MoZnAl2 (space group I-4m2) was studied in ML-r²SCAN, where its plasmonic quality −ε1/ε2 at 633 nm equals 0.03.

Within ML-r²SCAN, trigonal Ca3Au4Ga2Sn2 (space group P-3m1) is found to have a plasmonic quality −ε1/ε2 at 633 nm of 0.26.

Within ML-r²SCAN, orthorhombic Y4PS3 (space group Cmmm) is found to have a plasmonic quality −ε1/ε2 at 633 nm of 2.68.

Y3CuPt2In3 (space group P-62m) was studied in ML-r²SCAN, where its plasmonic quality −ε1/ε2 at 633 nm equals 0.13.

Within ML-r²SCAN, monoclinic Sr3Ca3Cu7Ni8Ir7 (space group C2/m) is found to have a plasmonic quality −ε1/ε2 at 633 nm of 0.22.

Within ML-r²SCAN, tetragonal Cu5PGe (space group P4/mmm) is found to have a plasmonic quality −ε1/ε2 at 633 nm of 0.09.

orthorhombic Sc6Ni5Al (space group Cmmm) was studied in ML-r²SCAN, where its plasmonic quality −ε1/ε2 at 633 nm equals 0.00.

Within ML-r²SCAN, monoclinic Ti8MoAl2 (space group C2/m) is found to have a plasmonic quality −ε1/ε2 at 633 nm of 0.02.

cubic La7Al (space group Fm-3m) was studied in ML-r²SCAN, where its plasmonic quality −ε1/ε2 at 633 nm equals 0.84.

hexagonal Y4BiPt3 (space group P6_3/mmc) was studied in ML-r²SCAN, where its plasmonic quality −ε1/ε2 at 633 nm equals 0.18.

Ca2MgFeCo2Ag4Ir3 (space group C2) was studied in ML-r²SCAN, where its plasmonic quality −ε1/ε2 at 633 nm equals 0.17.

monoclinic AuSn6Se3Ga2 (space group C2/m) was studied in ML-r2SCAN+rVV10, where its plasmonic quality −ε1/ε2 at 633 nm equals 0.18.